# Values estimated by a neural network (not first-principles results)

We ran ML-r²SCAN+rVV10 shifted to the HSE06 gap on C8H16Sr2O14 (space group P-1) and found that its predicted onset above band gap is 0.140 eV.

We ran ML-r²SCAN+U shifted to the HSE06 gap on InAsO4 (space group Cmmm) and found that its predicted onset above band gap is 0.886 eV.

When CaHo3Mn4O10 (space group Pc) is calculated with ML-r²SCAN+U shifted to the HSE06 gap (remark: 4f levels left out), the predicted onset above band gap is 0.136 eV.

We ran ML-r²SCAN shifted to the HSE06 gap on Sr12Bi6O13F16 (space group Cm) and found that its predicted onset above band gap is 0.257 eV.

When ScTiSbO6 (space group P312) is calculated with ML-r²SCAN shifted to the HSE06 gap, the predicted onset above band gap is 0.328 eV.

We ran ML-r²SCAN shifted to the HSE06 gap on FrGd2ScF10 (space group Cmmm) and found that its predicted onset above band gap is 0.155 eV.

When KLuTe2 (space group R-3m) is calculated with ML-r²SCAN shifted to the HSE06 gap + spin-orbit coupling, the predicted onset above band gap is 1.071 eV.

We ran ML-r²SCAN shifted to the HSE06 gap + spin-orbit coupling on Pb2Fe(CN)6 (space group P-3) and found that its predicted onset above band gap is 0.108 eV.

We ran ML-r²SCAN+U shifted to the HSE06 gap on BaMn2O4 (space group Pbcn) and found that its predicted onset above band gap is 0.130 eV.

When LiCu5I6 (space group P3m1) is calculated with ML-r²SCAN+rVV10 shifted to the HSE06 gap, the predicted onset above band gap is 0.089 eV.

When GdNb2O6 (space group P-1) is calculated with ML-r²SCAN shifted to the HSE06 gap, the predicted onset above band gap is 0.065 eV.

When YSiF7 (space group P2_1/m) is calculated with ML-r²SCAN shifted to the HSE06 gap, the predicted onset above band gap is 0.184 eV.